Machine-learning estimates, not calculations

We ran ML-estimated r2SCAN+rVV10 on Pnma NiGe(001) on Pna21 CdP2(010) (remark: this method failed a lab check: work of separation) and found that its interfacial work of separation is 1.6 J/m2.

We ran ML-estimated r2SCAN+rVV10 on the LaZn$_5$(0001)/Sr$_3$V$_2$O$_8$(0001) interface (remark: this method failed a lab check: work of separation) and found that its interfacial work of separation is 1 J/m2.